Neural-network predictions for materials that may not exist (not first-principles results):

| crystal | symmetry | case | method | remark | result |
|---|---|---|---|---|---|
| Ag(111) contact to single-layer Sb2Te3 | - | - | ML-r2SCAN+rVV10 with HSE06 band edges | this method failed a lab check | barrier height Φ_Bn -0.3 eV |
| two-layer P2As3 | - | - | ML-r2SCAN+rVV10 | this method failed a lab check | ideal work of separation 0.29 J/m^2 |
| LaPt2/Ga2AsP(001) metal-semiconductor junction | - | - | ML-r2SCAN with HSE06 band edges | this method failed a lab check | barrier height Φ_Bn 0.9 eV |
| VIr/AlN(10-10) metal-semiconductor junction | - | - | ML-r2SCAN with HSE06 band edges | this method failed a lab check | barrier height Φ_Bn 2.8 eV |
| Co(0001) on O-ended PdCoO2(0001) (delafossite structure) | - | - | ML-r2SCAN+rVV10 | this method failed a lab check | work of separation W_sep 3.4 J/m^2 |
| AgTaO3/KNbO3 on PbSn0.5Ti0.5O3(001) | - | - | an ML model of a dielectric-dependent hybrid with spin–orbit coupling | this method failed a lab check | conduction band offset (KNbO3 relative to AgTaO3) -0.8 eV |
| Al(110) [Fm-3m]/SrBi2O4(100) [C2/m], lattice match 2 | - | - | ML-r2SCAN+rVV10 | this method failed a lab check | work of separation W_sep 0.6 J/m^2 |
| amorphous titanium zirconium lanthanum oxide (Zr/(Ti+Zr+La) = 0.29, La/(Ti+Zr+La) = 0.27) | - | - | ML-r2SCAN+rVV10 | a learned potential made the glass | density 5.1 g/cm³ |
| film of largely disordered IrV on HfSiO4 | - | - | ML-r2SCAN meta-GGA | a learned potential made the glass | rigid work of separation 2.4 J/m^2 |
| AlGa3N4 | P-43m, #215 | temperature: 300 | ML-r2SCAN meta-GGA | - | direction-averaged phonon thermal conductivity of the isotopically pure crystal at room temperature from the Boltzmann transport equation with r2SCAN 158 W/m·K |
| Fe5GaGe2 | R-3m, #166 | (Fe_Ge + Ge_Fe) defect complex, charge: 0 | ML-r2SCAN meta-GGA | - | formation energy of a close antisite pair 0.4 eV |
| Mn12As3NTe6 | Cm, #8 | - | ML-r2SCAN+rVV10 | - | formation enthalpy -0.4 eV per atom |
| WFeAlGe | F-43m | - | ML-r2SCAN, quasi-harmonic to first order | - | r2SCAN-calculated average linear thermal expansivity at room temperature 11 ppm/K |
| InP | P41 | Y on In's site | ML-HSE06 hybrid DFT | further charges may be stable | (+/0) level relative to the valence band maximum 0.0 eV |
| NbNi2Cu2 | Cmcm | (100) surface | ML-r2SCAN meta-GGA | - | workfunction 4.8 eV |
| Ba solute in Cu at 750 K | - | - | ML-r2SCAN meta-GGA | - | intergranular segregation free energy -2.3 eV |
| GdNiH3 | Cmcm, #63 | - | ML-r2SCAN meta-GGA | - | G 57 GPa |
| SrPSe3 | P21/c, #14 | substitutional chlorine on the selenium site, at the chemical potential limit most favorable to the defect | ML-r2SCAN+rVV10 with HSE06 band edges | further charges may be stable | defect formation energy with E_F halfway between the VBM and CBM 1.3 eV |
| Al3CrO6(0001) | R-3, #148 | - | ML-r2SCAN+U | - | ionization energy 5.7 eV |
| MgFe9Co6Rh6 | P3m1, #156 | - | ML-HSE06 hybrid DFT | - | estimated band-gap energy 0.0 eV |
| NaSn2P3O12 | C2, #5 | T = 300 K | ML-r2SCAN meta-GGA | - | lattice thermal conductivity without isotope scattering 1.8 W/m·K |
| interface of In0.0625Al0.375Ga0.5625Sb with In0.75Ga0.25As0.8125Sb0.1875, strained to In0.9375Al0.0625As (001) | - | - | ML-HSE06 with spin–orbit coupling | this method failed a lab check | valence band offset (In0.0625Al0.375Ga0.5625Sb relative to In0.75Ga0.25As0.8125Sb0.1875) 0.3 eV |
| Hf2GeSiO8 | C2/m, #12 | - | ML-r2SCAN meta-GGA | - | direction-averaged phonon thermal conductivity of the isotopically pure crystal at room temperature from the Boltzmann transport equation with r2SCAN 11 W/m·K |
| a-S-Se-Ge-Si (24 at.% Se, 14 at.% Ge and 4 at.% Si, balance S) | - | - | ML-r2SCAN+D3 | a learned potential made the glass | formation energy per atom (ΔE_f) -0.2 eV per atom |